Estimates for ideal, clean interfaces

Tm(0001) on top of LiPd(10-11) / surrogate r2SCAN+rVV10 / work of separation: 2.61 J/m²
Cd2GeAs4(001) on top of YTaO4(010) / surrogate r2SCAN+rVV10 / work of separation: 0.49 J/m²
Fd-3m ZrW2(100) on P-3m1 Sc2C(0001) / surrogate r2SCAN+rVV10 / work of separation: 3.03 J/m²
YH2(110) on top of hexagonal GaN(11-20) / surrogate r2SCAN+rVV10 (remark: this method failed a lab check: work of separation) / work of separation: 1.71 J/m²
P63/mmc Ti3AlC2(0001) on Pnma GdScO3(100) / surrogate r2SCAN+rVV10 (remark: this method failed a lab check: work of separation) / work of separation: 2.73 J/m²
Hf2Ge(112) on top of InS(010) / surrogate r2SCAN+rVV10 (remark: this method failed a lab check: work of separation) / work of separation: 2.84 J/m²
BaO2(001) on top of WO3(001) / surrogate r2SCAN+rVV10 / work of separation: 0.41 J/m²
Cd(0001) on top of ScNbO4(110) / surrogate r2SCAN+rVV10 (remark: this method failed a lab check: work of separation) / work of separation: 0.42 J/m²
A15 W(100) on top of Cu2CdSnS4(001) / surrogate r2SCAN+rVV10 (remark: this method failed a lab check: work of separation) / work of separation: 2.88 J/m²
Na(110) on top of Mg3P2(110) / surrogate r2SCAN+rVV10 (remark: this method failed a lab check: work of separation) / work of separation: 0.66 J/m²
HgCdTe2(001) [zincblende (100)] on top of CaF2(110) / surrogate r2SCAN+rVV10 / work of separation: 0.23 J/m²
Pt2Ge(11-21) on top of ZrIr3(111) / surrogate r2SCAN+rVV10 / work of separation: 3.76 J/m²
Cu3Ge(001) on top of Cu2SiSe3(010) / surrogate r2SCAN+rVV10 (remark: this method failed a lab check: work of separation) / work of separation: 1.07 J/m²
TaB(010) on top of Pt2Si(112) / surrogate r2SCAN+rVV10 / work of separation: 4.4 J/m²
MoSi2(001) on top of RbLaSe2(0001) / surrogate r2SCAN+rVV10 (remark: this method failed a lab check: work of separation) / work of separation: 0.25 J/m²
LaRh(010) on top of hexagonal ZnS(10-10) / surrogate r2SCAN+rVV10 (remark: this method failed a lab check: work of separation) / work of separation: 1.4 J/m²